Learned estimates of DFT results for possibly hypothetical materials (not calculations):

1. amorphous As19Te8Se73: ML-r2SCAN with HSE06's shift (remark: a learned potential made the glass; this method failed a lab check) predicted Tauc gap energy E<sub>T</sub> 1.33 eV
2. AgMg<sub>2</sub>AlTe<sub>4</sub> (space group I-42m), H<sub>i</sub>: an ML model of the study of a defect (r2SCAN+rVV10, against HSE06's band edges) (remark: further charges may be stable) E<sub>f</sub>(defect) at E<sub>F</sub> = (E<sub>V</sub> + E<sub>C</sub>)/2 for the most favorable chemical potentials 1.76 eV
3. Hf<sub>2</sub>TaAs<sub>2</sub>Pd<sub>5</sub> (space group R32): ML-r²SCAN rigidity modulus 46.9 GPa
4. amorphous gallium magnesium oxynitride (Ga<sub>0.97</sub>Mg<sub>0.03</sub>O<sub>1.062</sub>N<sub>0.282</sub>): ML-r²SCAN (remark: a learned potential made the glass) formation energy per atom (ΔE<sub>f</sub>) -1.90 eV/atom
5. Cu(100) [Fm-3m] deposited on Li<sub>3</sub>N(10-10) [P6/mmm]: ML-r2SCAN+rVV10 with HSE06 band edges (remark: this method failed a lab check) n-SBH 0.59 eV
6. HfTaN<sub>3</sub> (space group Cm): ML-r²SCAN hole effective mass 0.94 m_e
7. HoGeSi (space group Cmcm), (041) facet: ML-r²SCAN workfunction 4.40 eV
8. Pr<sub>2</sub>O<sub>2</sub>S(01-11) [P-3m1] on top of MoSi<sub>2</sub>(001) [I4/mmm]: ML-r2SCAN+rVV10 (remark: this method failed a lab check) ideal work of separation (W<sub>sep</sub>) 1.30 J m-2